Estimated by a model fitted to DFT

ML-r2SCAN+rVV10 run on film of K2HgO2 (110) (I4/mmm) on ZrO2 (100) (P42/nmc) finished: work of separation = 1.34 J/m²